{"formula": "amorphous Si71Sc29 oxynitride with 8% N", "xc": "ML-HSE", "remark": "a learned potential made the glass", "estimated band gap including tail states [eV]": 4.88}
{"formula": "amorphous Si62Sc26Ta12 oxynitride with 13% N", "xc": "ML-r²SCAN", "remark": "a learned potential made the glass", "estimated band gap including tail states [eV]": 3.38}
{"formula": "amorphous As24Sb21Se27Te28", "xc": "ML-r²SCAN+D3", "remark": "a learned potential made the glass", "estimated bandgap energy with band tails omitted [eV]": 1.22}
{"formula": "amorphous As74S26 (at.%)", "xc": "ML-r²SCAN+D3", "remark": "a learned potential made the glass", "estimated bandgap energy with band tails omitted [eV]": 1.47}
{"formula": "amorphous Ga24Ge7As60Te9 (at.%)", "xc": "ML-HSE", "remark": "a learned potential made the glass", "estimated bandgap energy with band tails omitted [eV]": 1.74}
{"formula": "amorphous (SiO2)0.581(MgO)0.302(Al2O3)0.117", "xc": "ML-r²SCAN", "remark": "a learned potential made the glass", "estimated band gap including tail states [eV]": 4.35}
{"formula": "amorphous Si0.46La0.29Y0.25O0.865N0.577", "xc": "ML-HSE", "remark": "a learned potential made the glass", "estimated band gap including tail states [eV]": 4.00}
{"formula": "amorphous Si94Sc6 oxynitride with 12% N", "xc": "ML-HSE", "remark": "a learned potential made the glass", "estimated band gap including tail states [eV]": 4.91}
{"formula": "amorphous Ge35S58Te7", "xc": "ML-HSE", "remark": "a learned potential made the glass", "estimated bandgap energy with band tails omitted [eV]": 2.54}
{"formula": "amorphous (SiO2)0.497(TiO2)0.422(Sc2O3)0.081", "xc": "ML-HSE", "remark": "a learned potential made the glass", "estimated band gap including tail states [eV]": 4.46}
{"formula": "amorphous Al0.54Ta0.23La0.23O0.976N0.503", "xc": "ML-HSE", "remark": "a learned potential made the glass", "estimated band gap including tail states [eV]": 3.84}
{"formula": "amorphous (Al2O3)0.672(SrO)0.276(Ta2O5)0.052", "xc": "ML-HSE", "remark": "a learned potential made the glass", "estimated band gap including tail states [eV]": 5.19}